ML-r2SCAN with HSE06's shift gives amorphous Si–Y–O–N (32.7 at.% Si, 8.2 at.% Y, 21.9 at.% O and 37.2 at.% N) (remark: a learned potential made the glass; this method failed a lab check) an estimated Tauc gap of 4.54 eV.
ML-r2SCAN with HSE06's shift gives amorphous Ti–Ba–O (31 at.% Ti, 3.4 at.% Ba and 65.5 at.% O) (remark: a learned potential made the glass; this method failed a lab check) an estimated Tauc gap of 4.09 eV.
ML-r2SCAN with HSE06's shift predicts that amorphous Si–Ta–O (28 at.% Si, 4.6 at.% Ta and 67.4 at.% O) (remark: a learned potential made the glass; this method failed a lab check) has an estimated Tauc gap of 5.77 eV.
ML-r2SCAN with HSE06's shift predicts that amorphous Si–Mg–O–N (27.5 at.% Si, 11.2 at.% Mg, 51.5 at.% O and 9.8 at.% N) (remark: a learned potential made the glass; this method failed a lab check) has an estimated Tauc gap of 5.76 eV.